ML-r2SCAN+rVV10 with HSE06 band edges gives the Si3N4(11-20) [P63/m]/BeS(110) [F-43m] heterointerface a valence band lineup (Si3N4 measured from BeS) of -0.58 eV. ML-r2SCAN+rVV10 with HSE06 band edges predicts that the BeO(10-10) [P63mc]/BaTiO3(100) [Amm2] heterointerface has a valence band lineup (BeO measured from BaTiO3) of -0.39 eV. ML-r2SCAN+rVV10 with HSE06 band edges gives the CuAlO2(01-12) [R-3m]/Si3N4(10-10) [P31c] heterointerface a valence band lineup (CuAlO2 measured from Si3N4) of 0.28 eV. ML-r2SCAN+rVV10 with HSE06 band edges gives the Ag2BaSnS4(001) [I222]/CuPN2(101) [I-42d] heterointerface a valence band lineup (Ag2BaSnS4 measured from CuPN2) of 1.01 eV. ML-r2SCAN+rVV10 with HSE06 band edges predicts that R-3m TlBiS2(0001) on I-42d CuGaS2(110) has a valence band lineup (TlBiS2 measured from CuGaS2) of 1.04 eV. ML-r2SCAN+rVV10 with HSE06 band edges gives the As2Te3(001) [C2/m]/Cu2ZnGeS4(001) [I-42m] heterointerface a valence band lineup (As2Te3 measured from Cu2ZnGeS4) of 0.22 eV. ML-r2SCAN+rVV10 with HSE06 band edges gives the MgSiAs2(110) [I-42d]/ZnGeAs2(110) [I-42d] heterointerface a valence band lineup (MgSiAs2 measured from ZnGeAs2) of -0.65 eV. ML-r2SCAN+rVV10 with HSE06 band edges predicts that R3m GeTe(11-20) on P21/c LaTaO4(011), fit 2 has a valence band lineup (GeTe measured from LaTaO4) of 3.78 eV. ML-r2SCAN+rVV10 with HSE06 band edges gives C2/c LaNbO4(010) on P-4m2 InGaAs2(100) [zincblende (110)] a valence band lineup (LaNbO4 measured from InGaAs2) of -3.61 eV. ML-r2SCAN+rVV10 with HSE06 band edges gives the RbCl(110) [Fm-3m]/Zn2V2O7(021) [C2/m] heterointerface a valence band lineup (RbCl measured from Zn2V2O7) of 0.24 eV. ML-r2SCAN+rVV10 with HSE06 band edges predicts that P63/mmc CuScO2(10-10) on P21 HfZrO4(10-2) [ferroelectric hafnia (210)] has a valence band lineup (CuScO2 measured from HfZrO4) of 1.76 eV. ML-r2SCAN+rVV10 with HSE06 band edges gives the SrMg2Bi2(0001) [P-3m1]/DyCl3(001) [Cmcm] heterointerface (remark: 4f levels left out) a valence band lineup (SrMg2Bi2 measured from DyCl3) of 4.95 eV. ML-r2SCAN+rVV10 with HSE06 band edges gives the K2S(111) [Fm-3m]/AlInN2(100) [Pmc21] [wurtzite (11-20)] heterointerface a valence band lineup (K2S measured from AlInN2) of -0.82 eV. ML-r2SCAN+rVV10 with HSE06 band edges gives Fm-3m CaSe(100) on R-3m SrCN2(01-12) a valence band lineup (CaSe measured from SrCN2) of 1.05 eV. ML-r2SCAN+rVV10 with HSE06 band edges predicts that the Bi2MgO6(100) [P42/mnm]/CuAlS2(110) [I-42d] heterointerface, lattice match 2 has a valence band lineup (Bi2MgO6 measured from CuAlS2) of -1.19 eV. ML-r2SCAN+rVV10 with HSE06 band edges gives P63/mmc MnTe(11-20) on F-43m InP(110) a valence band lineup (MnTe measured from InP) of 0.80 eV.